Estimates, from a fitted model

ML-estimated band gap [electron-volts]:
Ge0.89Sn0.11O2 is 4.39
Sn2SrCoO6 is 2.38
Cu0.04Pd0.96SO is 1.23
DyLaO3 is 5.45
Eu3Ba2Sb2Br3O8 is 2.50
Rb0.7Cs0.3GeI3 is 1.63
Ba1.84Pb0.16SmTaO6 is 3.90
HgSr2S3 is 2.60